These calculated values have been blurred a little, so none is exact

compound & symmetry & case & theory & result \\
\hline
alpha-Al2O3 & R-3c & vacancy on the O sublattice and substitutional Zn on the Al site side by side & approximate HSE06 & neutral complex dissociation energy 4.31 eV \\
monoclinic HfO2 & P21/c & Nb on Hf's site next to a vacancy of O & approximate HSE06 & +1/0 thermodynamic level (from VBM) 3.84 eV \\